Approximate values from a learned model for possibly hypothetical materials (not simulated directly):

compound & space group & functional & G [GPa] \\
\hline
sulfuryl azide fluoride & Cc, no. 9 & ML-r2SCAN & 4.21 \\
ReCo$_5$Ga$_4$As$_4$ & P2$_1$, no. 4 & ML-r2SCAN & 88 \\